Estimates from a network trained on simulations for materials that may not exist (not first-principles results)

According to ML-r2SCAN+U, NiMn3S2(PO4)6 (space group P1) has a hole mass of 11 m_e.
According to ML-r2SCAN+rVV10 with HSE06 band edges, the cubic SrHg (100)/tetragonal Ca4As2O (001) interface (remark: this method failed a lab check) has an electron barrier of 0.7 eV.
At the ML-r²SCAN level, SrMg4Zn (space group Pmma) shows a plasma frequency of 4.2 eV.
At the ML-r2SCAN+U level, a neutral O vacancy in LuFeO3 (space group Pnma) (in the oxygen-rich limit) shows a formation energy of 4.9 eV.
According to ML-r2SCAN+rVV10 with HSE06 band edges, the cubic LaSn3 (100)/rhombohedral RbErO2 (10-14) interface (remark: this method failed a lab check; 4f levels left out) has an electron barrier of 1.5 eV.
According to ML-r²SCAN, SrMg11Zn (space group C2/m) has a phonon-limited resistivity at 300 K of 13 μΩ cm.
At the ML-r²SCAN level, LiSc6Ag7 (space group R-3) shows an estimated band gap of 0.0 eV.
According to ML-r2SCAN with HSE06 band edges, Sn on the Bi site in AgBi2InS5 (space group Cmc21) (in the growth limit that most favours this defect) (remark: further charges may be stable) has a formation energy with Fermi level in mid gap of 0.4 eV.